Surrogate-model predictions

* monoclinic hafnium dioxide, interstitial tellurium diffusion, q = 0: estimated DFT (r2SCAN) migration barrier 2 eV
* orthorhombic disilicon dinitride oxide, interstitial platinum diffusion, q = +1: surrogate DFT (r2SCAN) migration barrier 0.67 eV
* diamond-cubic carbon, interstitial silicon diffusion, q = -1: ML-predicted DFT (r2SCAN) migration barrier 3.55 eV
* tetragonal zirconium oxide, interstitial tungsten diffusion, q = +3: ML-estimated DFT (r2SCAN) migration barrier 2.3 eV